These calculated values have been blurred a little, so none is exact

At the approximate HSE06 level, Ga on Al's site next to Mg on Al's site in α-Al2O3 shows a thermodynamic charge transition level (+2/+1) from the valence band of -0.03 eV.

At the approximate HSE06 level, Li at a Be site next to the Be vacancy in wurtzite BeO (remark: Li_Be–v_Be can rearrange into a lower defect) shows a ε(-2/-3) above the valence band maximum of 3.31 eV.

At the approximate HSE06 level, a complex of a strontium atom occupying a hafnium site and a Cu_i interstitial in monoclinic HfO2 shows a transition level above valence band (+1/0) of 1.15 eV.

According to approximate HSE06, the nearest-neighbour pair of substitutional Ge on the Y site and a single Al atom replacing Y in cubic Y2O3 has a transition level above valence band (+2/+1) of 0.87 eV.

At the approximate HSE06 level, the S_Si substitutional defect paired with an extra O atom between lattice sites at nearest-neighbour distance in diamond cubic Si shows a transition level above valence band (+1/0) of 0.77 eV.

At the approximate HSE06 level, C on O's site next to Ga on In's site in bixbyite In2O3 (remark: C_O–Ga_In(+6) may not be converged) shows a thermodynamic +6/+4 level above the valence band of 1.27 eV.

According to approximate HSE06, substitutional Zr on the Si sublattice next to an extra, interstitial F atom in quartz (SiO2) (P3221) (remark: Zr_Si–F_i(+1) can rearrange into a lower defect; Zr_Si–F_i can rearrange into a lower defect; the host may rearrange around Zr_Si–F_i(+1)) has a position of the +1/0 level above the VBM of 1.28 eV.

According to approximate HSE06, the V_Ge defect adjacent to an extra H atom between lattice sites in germanium (remark: at or just beyond a band edge in HSE06) has a ε(+1/0) above the valence band maximum of 0 eV.